Estimated by a model fitted to DFT

We ran ML-HSE06 on the 1NN complex of the Mn interstitial with a vacant Hf site in m-HfO2 (remark: shallow levels aren't counted) and found that its transition level for +2/+1 relative to the VBM is 1.68 eV. We ran estimated HSE06 on a nearest-neighbor pair of Re at a Si site and N in place of one C atom in 4H-SiC (space group P63mc) (remark: shallow levels aren't counted) and found that its transition level for +2/+1 relative to the VBM is 1.09 eV. We ran ML-estimated HSE06 on Fe_i in the +2 charge state in Al2O3 (θ-phase) and found that its long-range migration barrier is 0.56 eV. When Na on Si's site next to S on O's site in α-quartz SiO2 is calculated with ML-predicted HSE06, the binding energy of the -1 complex is 4.19 eV.